{"formula": "SrTi gate electrode on amorphous HfO2", "xc": "ML-r²SCAN", "remark": "a learned potential made the glass", "unrelaxed work of separation [J/m2]": 2.88}
{"formula": "TiW gate electrode on amorphous Al2O3, interfacial oxygen 2 nm⁻²", "xc": "ML-r²SCAN", "remark": "a learned potential made the glass", "unrelaxed work of separation [J/m2]": 3.12}
{"formula": "Co4PdO6", "sg": "#167", "xc": "ML-r²SCAN", "electronic contribution to the dielectric constant from r2SCAN": 9.0}
{"formula": "HfSi2 contact to GaN(000-1)", "xc": "ML-r²SCAN", "specific interfacial energy [J/m2]": 0.18}
{"formula": "crystalline Ti3HfN4 gate electrode on amorphous ZrO2", "xc": "ML-r²SCAN", "remark": "a learned potential made the glass", "unrelaxed work of separation [J/m2]": 2.23}
{"formula": "tetragonal Sr2MgMoO6", "case": "at 300 K", "xc": "ML-r²SCAN", "isotopically pure κ_ph [W m-1 K-1]": 2.52}
{"formula": "V2Ni3Pt6Au", "sg": "#123", "xc": "ML-r²SCAN", "E_form [eV atom⁻¹]": -0.34}
{"formula": "Mg15ZnS16", "sg": "#229", "xc": "ML-r2SCAN and HSE06", "ε_s": 15.8}
{"formula": "NaTaO3/KNbO3 grown on BaSn0.5Ge0.5O3(001)", "xc": "an ML model of a dielectric-dependent hybrid + spin-orbit coupling", "remark": "this method failed a lab check", "E_v(NaTaO3) - E_v(KNbO3) [eV]": -0.20}
{"formula": "GdSeCl", "sg": "#12", "xc": "ML-r2SCAN and r2SCAN+rVV10", "high-frequency dielectric constant": 4.67}
{"formula": "SnTaN3", "sg": "Pnma", "case": "(100) surface", "xc": "ML-r²SCAN", "VBM depth below vacuum [eV]": 5.88}
{"formula": "PtSb contact to Si(001)", "xc": "ML-r2SCAN with HSE06 band edges", "remark": "this method failed a lab check", "n-type Schottky barrier height [eV]": 0.71}
{"formula": "CaHg2CdF8", "sg": "I-4m2", "xc": "ML-r²SCAN", "remark": "without LO-TO splitting", "ω_max(Γ) [1/cm]": 419}
{"formula": "In7AsP6", "sg": "#83", "xc": "ML-HSE06", "predicted band-gap energy [eV]": 1.16}
{"formula": "a-SiAlScYOx (Si:Al:Sc:Y = 47:25:24:4)", "xc": "ML-r²SCAN", "remark": "a learned potential made the glass", "formation energy per atom [eV atom⁻¹]": -3.17}
{"formula": "Os(0001) on YOF(0001) (rhombohedral oxyfluoride structure)", "xc": "ML-r2SCAN+rVV10 with HSE06 band edges", "n-type Schottky barrier height [eV]": 3.43}
{"formula": "RuPt15Zn4", "sg": "P4/mmm", "xc": "ML-r²SCAN", "intraband plasma frequency [eV]": 4.04}
{"formula": "Rb3Mo2Cl9", "sg": "#64", "case": "at 300 K", "xc": "ML-r2SCAN+U+rVV10", "isotopically pure κ_ph [W m-1 K-1]": 0.46}
{"formula": "La8IrZn2", "sg": "#12", "xc": "ML-r²SCAN", "bulk elastic modulus [GPa]": 35.2}
{"formula": "V4IrC2", "sg": "#148", "xc": "ML-r²SCAN", "shear modulus G [GPa]": 126}
{"formula": "GaAsSb (Sb content 31.25%)/InP grown on Ge(110)", "xc": "ML-HSE06 + spin-orbit coupling", "remark": "this method failed a lab check", "E_v(GaAs0.6875Sb0.3125) - E_v(InP) [eV]": 0.71}
{"formula": "HfV2", "sg": "#139", "case": "(112)-oriented surface", "xc": "ML-r²SCAN", "work function Φ [eV]": 3.70}
{"formula": "TmCuSe2", "sg": "#156", "xc": "ML-r2SCAN, averaged at 300 K, over all directions", "mean hole effective mass m_h* [m0]": 0.60}
{"formula": "a-P-Sc-Zr-O-N (cation ratio P:Sc:Zr = 74:13:13, N/(N+O) = 0.5)", "xc": "ML-r2SCAN+rVV10", "remark": "a learned potential made the glass", "mass density [g/cc]": 3.33}